Estimates from a network trained on simulations for known or invented materials.

tetragonal Pd2Al (I4/mcm) by ML-r²SCAN -> single-crystal elastic constant C66 67 GPa
tetragonal BaCa3Zn4 (P4/mbm) by ML-r²SCAN -> single-crystal elastic constant C66 21 GPa
monoclinic InC3O9 (Cc) by ML-r²SCAN -> single-crystal elastic constant C66 17 GPa
LaZnAl (Imm2) by ML-r²SCAN -> single-crystal elastic constant C66 48 GPa
monoclinic Hf2PtSe (P2_1/m) by ML-r²SCAN -> single-crystal elastic constant C66 71 GPa
monoclinic ScTi10VO20 (C2/m) by ML-r²SCAN+U -> single-crystal elastic constant C66 73 GPa
monoclinic La4MgIn (C2/m) by ML-r²SCAN -> single-crystal elastic constant C66 26 GPa
TiW2O5(PO4)2 (P21) by ML-r²SCAN+U -> single-crystal elastic constant C66 54 GPa
orthorhombic Sc2NiPdSn4 (Amm2) by ML-r²SCAN -> single-crystal elastic constant C66 45 GPa
tetragonal Pd3CuAl2 (P4/mmm) by ML-r²SCAN -> single-crystal elastic constant C66 89 GPa
tetragonal Y2ZrMgN (P4/mmm) by ML-r²SCAN -> single-crystal elastic constant C66 60 GPa
triclinic Ta2AgSnO2F17 (P-1) by ML-r²SCAN+rVV10 -> single-crystal elastic constant C66 11 GPa
monoclinic La2MgAu2Ga3 (Cm) by ML-r²SCAN -> single-crystal elastic constant C66 36 GPa
tetragonal Ir4Ga3Ag (P4/mmm) by ML-r²SCAN -> single-crystal elastic constant C66 85 GPa
orthorhombic SrCoOS (Pnma) by ML-r²SCAN -> single-crystal elastic constant C66 34 GPa
monoclinic Cu2P3Cl (C2/c) by ML-r²SCAN -> single-crystal elastic constant C66 33 GPa